ML estimates for possibly hypothetical materials (not first-principles results):

With ML-r2SCAN, we obtain for triclinic Y₁₆FeW₇O₄₈ (space group P1) an effective mass of a hole (m*_h) of 17.0 m0.
Calculations on cubic Ca₉Mg₃P₈O₃₂ (space group P4̄3m) with ML-r2SCAN yield an effective mass of a hole (m*_h) of 12.0 m0.
With ML-r2SCAN, we obtain for monoclinic Bi(OH)₂F (space group P2₁/m) an effective mass of a hole (m*_h) of 1.53 m0.
Calculations on orthorhombic NaLiSiF₆ (space group Pbcm) with ML-r2SCAN yield an effective mass of a hole (m*_h) of 14.9 m0.
With ML-r2SCAN, we obtain for trigonal MgSnTeSe₆ (space group P3̄1c) an effective mass of a hole (m*_h) of 1.02 m0.
Calculations on orthorhombic ordered Mg₀.₇₅Cd₀.₂₅O (space group Pmmm) with ML-r2SCAN yield an effective mass of a hole (m*_h) of 1.03 m0.
Calculations on Tl2MnReO6 (space group I4mm) with ML-r²SCAN+U yield an effective mass of a hole (m*_h) of 1.92 m0.
Calculations on trigonal C₆H₁₈ClN₃O₇S (space group P31c) with ML-r²SCAN+rVV10 yield an effective mass of a hole (m*_h) of 16.4 m0.